A fitted model's guesses for real and hypothetical materials (not calculations).

With ML-r²SCAN, we obtain for amorphous Mn28Ti41B31 (remark: a learned potential made the glass) a density of 5.1 g/cm³.